Within ML-r2SCAN with HSE06's shift, amorphous Ta$_{0.79}$Ge$_{0.15}$La$_{0.06}$O$_{2.37}$ (remark: a learned potential made the glass; this method failed a lab check) is found to have an estimated Tauc bandgap E$_{g}$ of 4.8 eV.
amorphous Si$_{0.37}$Hf$_{0.35}$Al$_{0.28}$O$_{1.86}$ was studied in ML-r2SCAN with HSE06's shift (remark: a learned potential made the glass; this method failed a lab check), where its estimated Tauc bandgap E$_{g}$ equals 6.0 eV.
Within ML-r2SCAN with HSE06's shift, amorphous Nb50Cr23Te20Ti7 oxide (remark: a learned potential made the glass; this method failed a lab check) is found to have an estimated Tauc bandgap E$_{g}$ of 3.8 eV.
amorphous Ta66Hf18Zr16 oxide was studied in ML-r2SCAN with HSE06's shift (remark: a learned potential made the glass; this method failed a lab check), where its estimated Tauc bandgap E$_{g}$ equals 4.7 eV.
Within ML-r2SCAN with HSE06's shift, amorphous Al65La31Zr4 oxide (remark: a learned potential made the glass; this method failed a lab check) is found to have an estimated Tauc bandgap E$_{g}$ of 5.9 eV.
amorphous P$_{0.36}$Hf$_{0.33}$Te$_{0.31}$ was studied in ML-r2SCAN with HSE06's shift (remark: a learned potential made the glass; this method failed a lab check), where its estimated Tauc bandgap E$_{g}$ equals 1.6 eV.
Within ML-r2SCAN with HSE06's shift, amorphous As$_{0.55}$Se$_{0.34}$Ge$_{0.11}$ (remark: a learned potential made the glass; this method failed a lab check) is found to have an estimated Tauc bandgap E$_{g}$ of 1.2 eV.
amorphous Sr81La13B6 oxide was studied in ML-r2SCAN with HSE06's shift (remark: a learned potential made the glass; this method failed a lab check), where its estimated Tauc bandgap E$_{g}$ equals 4.0 eV.
Within ML-r2SCAN with HSE06's shift, amorphous Ge15Te68Se17 (remark: a learned potential made the glass; this method failed a lab check) is found to have an estimated Tauc bandgap E$_{g}$ of 0.7 eV.
amorphous Ta$_{0.69}$Si$_{0.16}$Ti$_{0.15}$O$_{2.34}$ was studied in ML-r2SCAN with HSE06's shift (remark: a learned potential made the glass; this method failed a lab check), where its estimated Tauc bandgap E$_{g}$ equals 4.5 eV.
amorphous Sb46Ge9Se45 was studied in ML-r2SCAN with HSE06's shift (remark: a learned potential made the glass; this method failed a lab check), where its estimated Tauc bandgap E$_{g}$ equals 0.7 eV.
Within ML-r2SCAN with HSE06's shift, amorphous Ge18Si46Se36 (remark: a learned potential made the glass; this method failed a lab check) is found to have an estimated Tauc bandgap E$_{g}$ of 1.3 eV.
Within ML-r2SCAN with HSE06's shift, amorphous Lu$_{0.48}$Ga$_{0.18}$Ti$_{0.18}$Al$_{0.16}$O$_{1.59}$ (remark: a learned potential made the glass; this method failed a lab check) is found to have an estimated Tauc bandgap E$_{g}$ of 4.5 eV.
amorphous Zr$_{0.65}$P$_{0.26}$Ga$_{0.09}$O$_{2.08}$ was studied in ML-r2SCAN with HSE06's shift (remark: a learned potential made the glass; this method failed a lab check), where its estimated Tauc bandgap E$_{g}$ equals 5.4 eV.
amorphous Ga$_{0.53}$Zr$_{0.17}$Si$_{0.17}$Zn$_{0.13}$O$_{1.6}$ was studied in ML-r2SCAN with HSE06's shift (remark: a learned potential made the glass; this method failed a lab check), where its estimated Tauc bandgap E$_{g}$ equals 4.4 eV.
Within ML-r2SCAN with HSE06's shift, amorphous Al64Si24Zr12 oxide (remark: a learned potential made the glass; this method failed a lab check) is found to have an estimated Tauc bandgap E$_{g}$ of 5.7 eV.
amorphous Se36Ga22S42 was studied in ML-r2SCAN with HSE06's shift (remark: a learned potential made the glass; this method failed a lab check), where its estimated Tauc bandgap E$_{g}$ equals 1.5 eV.
Within ML-r2SCAN with HSE06's shift, amorphous Te$_{0.53}$Sb$_{0.3}$Ge$_{0.17}$ (remark: a learned potential made the glass; this method failed a lab check) is found to have an estimated Tauc bandgap E$_{g}$ of 0.5 eV.
amorphous P$_{0.55}$Ga$_{0.45}$O$_{2.05}$ was studied in ML-r2SCAN with HSE06's shift (remark: a learned potential made the glass; this method failed a lab check), where its estimated Tauc bandgap E$_{g}$ equals 5.6 eV.
Within ML-r2SCAN with HSE06's shift, amorphous Se$_{0.56}$Te$_{0.29}$Ge$_{0.1}$In$_{0.05}$ (remark: a learned potential made the glass; this method failed a lab check) is found to have an estimated Tauc bandgap E$_{g}$ of 1.0 eV.
Within ML-r2SCAN with HSE06's shift, amorphous Al29Si28Sc27Mo16 oxide (remark: a learned potential made the glass; this method failed a lab check) is found to have an estimated Tauc bandgap E$_{g}$ of 4.3 eV.
amorphous Ni76Al24 oxynitride with 60% N was studied in ML-r2SCAN with HSE06's shift (remark: a learned potential made the glass; this method failed a lab check), where its estimated Tauc bandgap E$_{g}$ equals 2.9 eV.
amorphous Zr$_{0.51}$Ti$_{0.26}$Al$_{0.13}$Si$_{0.1}$O$_{1.94}$ was studied in ML-r2SCAN with HSE06's shift (remark: a learned potential made the glass; this method failed a lab check), where its estimated Tauc bandgap E$_{g}$ equals 4.4 eV.
amorphous Ti58Al32Ni10 oxide was studied in ML-r2SCAN with HSE06's shift (remark: a learned potential made the glass; this method failed a lab check), where its estimated Tauc bandgap E$_{g}$ equals 4.1 eV.
Within ML-r2SCAN with HSE06's shift, amorphous Ni76B18Si6 oxide (remark: a learned potential made the glass; this method failed a lab check) is found to have an estimated Tauc bandgap E$_{g}$ of 4.3 eV.
Within ML-r2SCAN with HSE06's shift, amorphous lanthanum calcium oxynitride (Ca/(La+Ca) = 0.28, N/(N+O) = 0.37) (remark: a learned potential made the glass; this method failed a lab check) is found to have an estimated Tauc bandgap E$_{g}$ of 2.7 eV.
Within ML-r2SCAN with HSE06's shift, amorphous Hf$_{0.85}$Sr$_{0.12}$Ta$_{0.03}$O$_{1.9}$ (remark: a learned potential made the glass; this method failed a lab check) is found to have an estimated Tauc bandgap E$_{g}$ of 5.4 eV.
Within ML-r2SCAN with HSE06's shift, amorphous Te$_{0.82}$Al$_{0.18}$ (remark: a learned potential made the glass; this method failed a lab check) is found to have an estimated Tauc bandgap E$_{g}$ of 0.7 eV.
Within ML-r2SCAN with HSE06's shift, amorphous Zr52Bi28Al20 oxide (remark: a learned potential made the glass; this method failed a lab check) is found to have an estimated Tauc bandgap E$_{g}$ of 4.0 eV.
Within ML-r2SCAN with HSE06's shift, amorphous La$_{0.53}$Si$_{0.47}$ (remark: a learned potential made the glass; this method failed a lab check) is found to have an estimated Tauc bandgap E$_{g}$ of 2.2 eV.
amorphous As$_{0.4}$K$_{0.32}$Sb$_{0.28}$ was studied in ML-r2SCAN with HSE06's shift (remark: a learned potential made the glass; this method failed a lab check), where its estimated Tauc bandgap E$_{g}$ equals 1.1 eV.
Within ML-r2SCAN with HSE06's shift, amorphous Al53Ta24Ti23 oxide (remark: a learned potential made the glass; this method failed a lab check) is found to have an estimated Tauc bandgap E$_{g}$ of 4.4 eV.